Rough figures, taken from calculations and perturbed at random

Q: What does approximate HSE06 give for the (P_Si + Hᵢ) complex in zircon-type ZrSiO₄?
A: The pairing energy for P_Si (q = -1) + Hᵢ (q = -1) -> (P_Si–Hᵢ) (q = -2) (positive if bound) is -0.12 eV.

Q: What does approximate HSE06 give for a V_P center in zinc blende gallium monophosphide (remark: v_P(-3) can rearrange into a lower defect; v_P can rearrange into a lower defect; a lower state of v_P(-3) may be missing)?
A: The (1-/3-) defect level above the top of the valence band is 2.27 eV.

Q: What does approximate HSE06 give for the (Ca_Ga + Sc_Ga) complex in wurtzite gallium mononitride in P6₃mc?
A: The (1+/0) defect level above the top of the valence band is -0.25 eV.

Q: What does approximate HSE06 give for Al on Ge's site next to S on Ge's site in diamond-cubic Ge in Fd-3m?
A: The pairing energy for Al_Ge (q = -1) + S_Ge (q = +2) -> (Al_Ge–S_Ge) (q = +1) (positive if bound) is 1.46 eV.

Q: What does approximate r2SCAN give for migration of the Mn interstitial in Si (elemental silicon) in Fd3̄m (diamond-cubic, q=+1, unpaired electrons: 4)?
A: The E_mig for 3D diffusion is 0.72 eV.

Q: What does approximate HSE06 give for the (Sn_Ga + Zn_Ga) complex in InGaZnO₄ (indium gallium zinc oxide) in P2/m (ordered alloy structure)?
A: The pairing energy for neutral defects (positive if bound) is 3.57 eV.

Q: What does approximate HSE06 give for the (Na_Ca + Hᵢ) complex in CaF₂ (calcium difluoride) in Fm3̄m?
A: The pairing energy for neutral defects (positive if bound) is 6 eV.

Task: estimate the approximate HSE06 result for P on C's site next to S on C's site in C in Fd-3m (remark: P_C–S_C(+3) may not be converged).
Answer: pairing energy for P_C (q = +1) + S_C (q = +2) -> (P_C–S_C) (q = +3) (positive if bound) -3.28 eV

Task: estimate the approximate HSE06 result for the (Hᵢ + Hᵢ) complex in theta-aluminium oxide in C2/m.
Answer: pairing energy for Fermi level at the valence band maximum (positive if bound) -0.32 eV

Task: estimate the approximate HSE06 result for the (Ca_Ga + N_O) complex in beta-gallia in C2/m (remark: Ca_Ga–N_O(+1) has rearranged away from the named sites; the host may rearrange around Ca_Ga–N_O(+1)).
Answer: pairing energy for Ca_Ga (q = -1) + N_O (q = +2) -> (Ca_Ga–N_O) (q = +1) (positive if bound) 1.47 eV

Task: estimate the approximate HSE06 result for the (P_Si + Oᵢ) complex in 4H-carborundum.
Answer: pairing energy for P_Si (q = +1) + Oᵢ (q = 0) -> (P_Si–Oᵢ) (q = +1) (positive if bound) 0.13 eV

Q: What does approximate HSE06 give for O on Se's site next to a vacancy of W in 2H-WSe2 in P63/mmc?
A: The pairing energy for O_Se (q = 0) + V_W (q = -3) -> (O_Se–V_W) (q = -3) (positive if bound) is 0.76 eV.

Task: estimate the approximate HSE06 result for the (Al_Y + Al_Y) complex in cubic yttrium(III) oxide.
Answer: pairing energy for Al_Y (q = 0) + Al_Y (q = 0) -> (Al_Y–Al_Y) (q = 0) (positive if bound) 0.41 eV

Q: What does approximate r2SCAN give for diffusion of the Y_Ga-V_Ga complex in GaSb (gallium(III) antimonide) in F4̄3m (zinc-blende, q=-3) (remark: The lowest form's or the saddle's largest moves, in the smaller cell and then in HSE06, add up to over 0.8 Å, so HSE06's value is less sure)?
A: The E_mig for 3D diffusion is 2.54 eV.

Q: What does approximate HSE06 give for Si on Hf's site next to Zr on Hf's site in monoclinic HfO2 in P21/c?
A: The pairing energy for neutral defects (positive if bound) is -0.54 eV.

Q: What does approximate HSE06 give for P on Ge's site next to P on Ge's site in zinc-blende SiGe in F-43m (an ordered alloy) (remark: P_Ge–P_Ge can rearrange into a lower defect)?
A: The (2+/1+) defect level above the top of the valence band is 0.91 eV.